Q: What does ML-RPBE give for a PdPt4Au4(112) slab [I4/mmm]?
A: The ΔE_O (RPBE) is 1.6 eV.

Q: What does ML-r2SCAN+rVV10 give for cubic calcium (100) on cubic Mg3NF3 (100) (remark: this method failed a lab check)?
A: The interfacial work of separation is 0.6 J m-2.

Q: What does ML-DFT (r2SCAN) give for TaMn4GeAs3 [P312]?
A: The rigidity modulus is 49 GPa.

Q: What does ML-DFT (r2SCAN) give for Lu2HfS5 [C2/m]?
A: The high-frequency relative permittivity is 6.1.

Task: estimate the ML-DFT (r2SCAN) result for the interface between ScNi and zinc telluride (001).
Answer: interface energy -0.1 J m-2

Q: What does ML-r2SCAN+rVV10 with HSE06 band edges give for the olivine-type beryllium aluminate (101)/bismuth (0001) interface?
A: The n-type Schottky barrier is 5.0 eV.

Task: estimate the ML-r2SCAN+rVV10 with HSE06 band edges result for a cubic molybdenum (100)/triclinic HZO (101) [baddeleyite (-101)] Schottky contact (remark: this method failed a lab check).
Answer: n-type Schottky barrier 1.2 eV

Q: What does ML-r2SCAN+rVV10 give for a Cd5Bi2Te8(001) slab [P2]?
A: The ionisation energy is 5.3 eV.

Task: estimate the ML-r2SCAN with HSE06 band edges result for a tungsten atom occupying a tantalum lattice site (W(Ta)) in thoreaulite (SnTa2O6) (remark: further charges may be stable).
Answer: (0/1+) CTL above the VBM 1.9 eV

Task: estimate the ML-DFT (r2SCAN) result for Nb2PdBe3 [P63/mmc].
Answer: estimated VBM–CBM gap 0.0 eV

Q: What does ML-HSE06 + spin-orbit coupling give for the Si1−xGex (x = 0.84375)–Ge1−xSnx (x = 0.03125) heterointerface, (001) orientation, at the in-plane lattice constant of Si (remark: this method failed a lab check)?
A: The conduction band offset E_c(Ge0.96875Sn0.03125) − E_c(Si0.15625Ge0.84375) is 0.0 eV.

Task: estimate the ML-r2SCAN+U result for InZrO3F [P21/m].
Answer: electron effective mass 0.5 mₑ